Estimates, from a fitted model

# ML-estimated highest optical phonon frequency [meV]; ML-estimated melting point [kelvin]
LuInO3 (P6_3cm, #185) is 79.0, 2348
Cd8In3Sb3H4O22 is 186, 1355
GdPdGe is 27.4, 1725
Ca2K4Ni2Si5O16 is 129, 1606
Lu3In5O12 is 82.5, 2291
Fe1.88Sc0.12TeO6 (P4_2/mnm, #136) is 97.4, 1542
ZrCdO3 is 80.9, 2092
Lu2MoO6 is 109, 1947
Pb0.5Ge0.5Se0.6Te0.4 (Fm-3m, #225) is 21.5, 909
platinum(II) iodide is 23.6, 798
C2O5 (C2/c) is 262, 238
LiCPO (Pnma, #62) is 224, 678
GdB4N3O12 is 219, 882
AgSe2 is 29.0, 802
V2O2F3 is 101, 1314
trisodium phosphate is 135, 1372
magnesium selenate is 121, 1164
ErMoSi2 is 53.5, 2010
Ca2TiO4 is 85.9, 2140
TbPCuO is 59.5, 1766
NiH4C2O6 is 397, 670
HoSeO4Cl is 112, 1168
FeSe3As is 38.8, 872
Pb2IF3 (Cmcm, #63) is 38.0, 814